Estimated by a model fitted to DFT

crystal & system & theory & migration energy [eV] \\
\hline
fluorite-type NiSi2 & vacancy-assisted Na on Ni sites (with V_Ni) & surrogate r2SCAN & 3.59 \\